Values estimated by a neural network for real and hypothetical materials.

ML-r2SCAN+U gives rhombohedral Mo2Ni2O5 [R3] a ρ of 6.60 g cm⁻³.